Machine-learning estimates

ML-r²SCAN+rVV10 shifted to the HSE06 gap predicts that KBa2CeS5 (Pmm2) has a real part of the complex refractive index at 589 nm of 2.47.
ML-r²SCAN shifted to the HSE06 gap predicts that BrCrF6 (R-3m) has a real part of the complex refractive index at 589 nm of 1.74.
ML-r²SCAN+rVV10 shifted to the HSE06 gap predicts that BaYAgSSe2 (Cmcm) has a real part of the complex refractive index at 589 nm of 2.67.
ML-r²SCAN+rVV10 shifted to the HSE06 gap gives SiC3H9Br (P2_1/m) a real part of the complex refractive index at 589 nm of 1.65.
ML-r²SCAN shifted to the HSE06 gap gives La4Nb2O11 (P-1) a real part of the complex refractive index at 589 nm of 2.12.
ML-r²SCAN+U shifted to the HSE06 gap gives Cr2(PO4)Br (P21/c) a real part of the complex refractive index at 589 nm of 1.85.
ML-r²SCAN+U shifted to the HSE06 gap gives Ca2Ni11O13 (Immm) a real part of the complex refractive index at 589 nm of 2.20.
ML-r²SCAN shifted to the HSE06 gap+SOC gives Be7H8BiBr3Se (P2_1/c) a real part of the complex refractive index at 589 nm of 2.14.
ML-r²SCAN+rVV10 shifted to the HSE06 gap gives C19H14IN (P-1) a real part of the complex refractive index at 589 nm of 2.00.
ML-r²SCAN+rVV10 shifted to the HSE06 gap predicts that Sr10H10ClN3O2Te (Cc) has a real part of the complex refractive index at 589 nm of 2.07.
ML-r²SCAN+rVV10 shifted to the HSE06 gap gives Cs4Nb(SCN)8 (P4/n) a real part of the complex refractive index at 589 nm of 1.96.
ML-r²SCAN shifted to the HSE06 gap predicts that La2Pt2S7 (Fd-3m) has a real part of the complex refractive index at 589 nm of 3.95.